Output of a DFT surrogate for known or invented materials (not simulated directly)

Q: What does ML-r2SCAN+rVV10 with HSE06 band edges give for Ni(111) on CaMoO₄(112)?
A: The electron barrier is 0.8 eV.

Task: estimate the ML-r2SCAN+rVV10 with HSE06 band edges result for In(101) on MgF₂(101).
Answer: electron barrier 2.7 eV

Task: estimate the ML-r2SCAN+rVV10 with HSE06 band edges result for K(110) on SiC(110) (zinc blende structure).
Answer: electron barrier 0.3 eV

Task: estimate the ML-r2SCAN+rVV10 with HSE06 band edges result for Ni(001) on Bi₂O₃(010).
Answer: electron barrier 1.3 eV

Q: What does ML-r2SCAN+rVV10 with HSE06 band edges give for Ga(010) on LaScO₃(100)?
A: The electron barrier is 2.1 eV.

Task: estimate the ML-r2SCAN+rVV10 with HSE06 band edges result for V(110) on BiOCl(001).
Answer: electron barrier 0.0 eV

Task: estimate the ML-r2SCAN+rVV10 with HSE06 band edges result for CuZn(110) on Sc2O3(110) (bixbyite structure).
Answer: electron barrier 2.3 eV

Task: estimate the ML-r2SCAN+rVV10 with HSE06 band edges result for Ga(010) on LiYF₄(112).
Answer: electron barrier 4.1 eV

Task: estimate the ML-r2SCAN+rVV10 with HSE06 band edges result for Au(001) on ZnF₂(110).
Answer: electron barrier 1.4 eV

Q: What does ML-r2SCAN+rVV10 with HSE06 band edges give for NiAl(110) on ZnF₂(100)?
A: The electron barrier is 1.2 eV.

Task: estimate the ML-r2SCAN+rVV10 with HSE06 band edges result for Al(001) on Li3PO4(110) (lithiophosphate structure).
Answer: electron barrier 4.1 eV

Task: estimate the ML-r2SCAN+rVV10 with HSE06 band edges result for Sb(0001) on LaGaO3(010) (orthorhombic perovskite structure).
Answer: electron barrier 2.4 eV

Task: estimate the ML-r2SCAN+rVV10 with HSE06 band edges result for W(110) on ZnO(112̄0).
Answer: electron barrier -0.2 eV

Q: What does ML-r2SCAN+rVV10 with HSE06 band edges give for Pd(111) on HfO2(001) (tetragonal zirconia structure)?
A: The electron barrier is 2.4 eV.

Q: What does ML-r2SCAN+rVV10 with HSE06 band edges give for Cu(001) on Ta₃N₅(011)?
A: The electron barrier is 0.1 eV.

Q: What does ML-r2SCAN+rVV10 with HSE06 band edges give for In(101) on NaTaO₃(010)?
A: The electron barrier is 0.3 eV.

Q: What does ML-r2SCAN+rVV10 with HSE06 band edges give for NiAl(110) on AlPO₄(101̄2)?
A: The electron barrier is 2.8 eV.

Task: estimate the ML-r2SCAN+rVV10 with HSE06 band edges result for Na(110) on MgWO4(−111) (wolframite structure).
Answer: electron barrier 0.3 eV

Task: estimate the ML-r2SCAN+rVV10 with HSE06 band edges result for La(001) on MgCO₃(101̄4).
Answer: electron barrier 1.5 eV

Task: estimate the ML-r2SCAN+rVV10 with HSE06 band edges result for Pt(111) on Al₂SiO₅(001).
Answer: electron barrier 4.4 eV

Q: What does ML-r2SCAN+rVV10 with HSE06 band edges give for Ni(001) on ZnF₂(110)?
A: The electron barrier is 1.7 eV.

Q: What does ML-r2SCAN+rVV10 with HSE06 band edges give for Ta(110) on BaO-ended BaSnO3(001) (cubic perovskite structure)?
A: The electron barrier is -0.7 eV.

Q: What does ML-r2SCAN+rVV10 with HSE06 band edges give for Pb(111) on BaF₂(111)?
A: The electron barrier is 3.4 eV.

Q: What does ML-r2SCAN+rVV10 with HSE06 band edges give for Ag(001) on CaZrO3(001) (orthorhombic perovskite structure)?
A: The electron barrier is 2.0 eV.